Machine-learning estimates for possibly hypothetical materials.

an ML model of the study of adsorption in HSE06 (starting from r2SCAN+rVV10's structures) gives the (10-10) surface of YSb3Te6 (#145) an adsorption energy of H by HSE06 of 0.47 eV.